Surrogate-model predictions

1. SiC (F-43m), +1 state of Re substituting Si and migrating via a Si vacancy, 3C: ML-predicted r2SCAN migration energy 5.52 eV
2. CdTe, O(Te) diffusing via V(Te) [+2], zinc-blende: ML-estimated r2SCAN energy barrier for diffusion (excluding formation) 1.23 eV
3. HfO2, 0 state of the interstitial Pd atom, monoclinic: ML-estimated HSE06 migration barrier 2.32 eV
4. α-Al2O3, 0 state of mobile interstitial Zr: ML-estimated r2SCAN migration energy 2.33 eV
5. TaC (Fm-3m), Sc_Ta with a neighbouring V_Ta, rock-salt: ML-r2SCAN rate-limiting migration barrier 4.8 eV
6. GaN (P63mc), interstitial Bi diffusion, wurtzite, charge -1: ML-HSE06 rate-limiting migration barrier 1.71 eV
7. AlN (P63mc), Bi interstitial [+3], wurtzite: ML-estimated r2SCAN migration barrier 1.76 eV
8. hexagonal La2O3, vacancy-assisted P on O sites (with V_O) in the -1 charge state: ML-r2SCAN diffusion barrier 2.74 eV
9. SiO2, interstitially diffusing Au with charge 0, α-quartz: ML-predicted r2SCAN migration energy 0.28 eV
10. rhombohedral LiTaO3 (R3c), interstitial vanadium diffusion, q=+2: ML-DFT (r2SCAN) migration barrier 2.37 eV
11. rutile TiO2, interstitial Sc atom carrying total charge +3: surrogate r2SCAN kinetic barrier to long-range diffusion 0.78 eV
12. BN, interstitially diffusing Cr, q = +2, hexagonal: ML-estimated r2SCAN kinetic barrier to long-range diffusion 0.46 eV
13. ZnTe (F-43m), S in interstitial configuration carrying total charge 0, zinc-blende: estimated HSE06 diffusion barrier 0.67 eV
14. AlAs, interstitial N atoms, q = +1, zinc-blende: ML-r2SCAN long-range migration barrier 1.64 eV
15. In2O3 (Ia-3), In-site As with an adjacent In vacancy in the -3 charge state, bixbyite: ML-estimated r2SCAN migration barrier 2.34 eV
16. GaAs, Bi in interstitial configuration carrying total charge +3, zinc-blende: ML-r2SCAN kinetic barrier to long-range diffusion 1.46 eV
17. HfSiO4 (I41/amd), As hopping via vacancies, zircon-type, on O's site, paired with a vacancy of O, charge +1: surrogate r2SCAN migration barrier 2.85 eV
18. ZrO2 (P42/nmc), Ag migration by the interstitial mechanism, tetragonal, charge +2: ML-predicted r2SCAN kinetic barrier to long-range diffusion 1.58 eV
19. GaP (F-43m), Cu migration by the interstitial mechanism, zinc-blende, charge +2: ML-estimated HSE06 kinetic barrier to long-range diffusion 0.64 eV
20. YOF, diffusing Pd interstitials carrying total charge 0, rhombohedral: ML-estimated r2SCAN long-range migration barrier 1.39 eV
21. GaSb, Si_Ga bound to a nearest-neighbour Ga vacancy, q = +2, zinc-blende: estimated r2SCAN migration barrier 1.83 eV
22. BAs (F-43m), Ti migration by the interstitial mechanism, zinc-blende, charge +4: surrogate r2SCAN migration barrier 2.64 eV
23. quartz-type GeO2, P(i), q = +1: ML-r2SCAN migration enthalpy 1.36 eV
24. ZnS (F-43m), Ni migration by the interstitial mechanism, zinc-blende, charge +2: ML-predicted r2SCAN kinetic barrier to long-range diffusion 0.74 eV
25. fluorite-type CoSi2, Ti_Si–V_Si complex: estimated r2SCAN migration enthalpy 1.99 eV
26. MgO (Fm-3m), Ge_Mg bound to a nearest-neighbour Mg vacancy, q = -2, rock-salt: estimated r2SCAN rate-limiting migration barrier 2.25 eV
27. Ag (Fm-3m), Zr_Ag with a neighbouring V_Ag, fcc: surrogate r2SCAN activation energy for migration 0.82 eV
28. β-Si3N4, 0 state of As_i: ML-predicted r2SCAN migration barrier 0.27 eV
29. InP, Ni interstitial with charge +2, zinc-blende: ML-r2SCAN migration energy 0.81 eV
30. diamond, O on interstitial sites with charge +2: ML-estimated r2SCAN migration barrier 3.85 eV
31. Al (Fm-3m), As migration by the vacancy mechanism, fcc, on Al's site, paired with a vacancy of Al: estimated r2SCAN long-range migration barrier 0.9 eV
32. HfZrO4 (Pc), N interstitial [-1], ordered ferroelectric: estimated r2SCAN migration barrier 0.92 eV